# Neural-network predictions for known or invented materials

| compound | space group | system | theory | remark | result |
|---|---|---|---|---|---|
| Sn2Ni6Cu | #12 | - | ML-DFT-r2SCAN | - | plasma frequency 4.30 eV |
| K2Hg(SeO3)2(01-15) surface | #166 | from the bulk band edges | ML-DFT-HSE06 | - | valence band maximum below the vacuum level 6.76 eV |
| amorphous Hf83Au17 oxide | - | - | ML-r²SCAN+rVV10 | a learned potential made the glass | Young's modulus (Y) 134 GPa |
| Sb2TeS5 | Pmmn | - | ML-r²SCAN+rVV10 | - | K_0 21.8 GPa |